# Predictions of a model fitted to DFT for possibly hypothetical materials (not simulated directly)

an ML model of a dielectric-dependent hybrid+SOC run on CaHfO3/SrHf0.25Sn0.75O3 heterostructure (substrate: K0.5Na0.5Nb0.5Sb0.5O3(001)) (remark: this method failed a lab check) finished: VBM of the first layer relative to the second layer = 0.4 eV
ML-r2SCAN+rVV10 with HSE06 band edges run on Nb (100) contact to single-layer PdSe2 (remark: this method failed a lab check) finished: Schottky barrier to the conduction band = 1.3 eV
ML-r2SCAN+rVV10 with HSE06 band edges run on R-3 NiTiO3(0001) on P42/mnm GeO2(100), fit 2 finished: VBM of the film relative to the substrate = 3.1 eV
ML-HSE06 run on Ba2TaN3(312) surface in Cmcm, from the bulk band edges finished: ionisation energy = 2.6 eV
ML-r2SCAN+rVV10 run on Al5In3Sb3As5 in Ibam finished: K0 = 58 GPa
ML-r²SCAN run on ScVMn4 in R3m finished: modulus of rigidity = 71 GPa
ML-r2SCAN+rVV10 run on Cu2PbTh2Bi in Cmc2_1 finished: estimated bandgap energy = 0.0 eV
ML-r²SCAN run on IrCu2Ga8 in C2/m finished: formation energy = -0.1 eV atom⁻¹
ML-r²SCAN run on Ga3Rh in Pm-3m finished: formation energy = -0.3 eV atom⁻¹
ML-r2SCAN+rVV10 run on amorphous Zn0.48Ga0.3Sn0.22O1.37 (remark: a learned potential made the glass) finished: Young's modulus = 109 GPa
an ML model of a dielectric-dependent hybrid+SOC run on SrSnO3/Ba0.5Pb0.5TiO3 heterostructure (substrate: SrSnO3(001)) (remark: this method failed a lab check) finished: CBM of the second layer relative to the first layer = -0.3 eV
ML-HSE06 run on KNa2Al4Ti6N13 in P3m1 finished: estimated bandgap energy = 1.3 eV
ML-GW (G₀W₀@r2SCAN) run on Al3Co4Te4MoO24 in P-1 finished: estimated bandgap energy = 2.1 eV
ML-r²SCAN run on amorphous Sr42Si24Y23Ti11 oxide (remark: a learned potential made the glass) finished: formation energy per atom (ΔEf) = -3.3 eV atom⁻¹
ML-r2SCAN+rVV10 run on monolayer MoTe2 on Zn(10-10) finished: unrelaxed work of separation W_sep = 0.4 J/m^2
ML-r2SCAN+rVV10 run on rubidium ditungstate (Rb2W2O7) in C2/m finished: electron effective mass m* = 3 m₀
ML-r²SCAN run on Y3GeN4H in I4/mcm finished: K0 = 153 GPa
ML-r2SCAN with hybrid band edges run on BeHfO3 on a SiGe substrate (remark: a learned potential made the glass; this method failed a lab check) finished: conduction band offset (barrier for electrons) = 2.4 eV
ML-r²SCAN run on Ta12W12Os5Au3 in Im-3, (111) surface finished: surface energy = 3.1 J/m^2
ML-HSE06+SOC run on Si0.84375Ge0.15625/InAs0.4375P0.5625 heterostructure (substrate: AlSb(001)) (remark: this method failed a lab check) finished: CBM of the second layer relative to the first layer = 0.3 eV
ML-r²SCAN run on Ca2TaN3(110) surface in Cmc2_1, from the bulk band edges finished: ionisation energy = 3.5 eV
ML-HSE06 run on amorphous silicon aluminum scandium oxynitride (Al/(Si+Al+Sc) = 0.25, Sc/(Si+Al+Sc) = 0.11, N/(N+O) = 0.16) (remark: a learned potential made the glass) finished: estimated bandgap energy with band tails included = 4.6 eV
ML-HSE06 run on RbNaGa2Br8 in R-3 finished: estimated bandgap energy = 4.8 eV
an ML model of the study of adsorption in HSE06+D4 (starting from r2SCAN's structures) run on Ba9In2Ge7B14O47(001) surface in P4mm finished: adsorption energy E_ads of H2O calculated using HSE06 with the D4 dispersion correction = -1.1 eV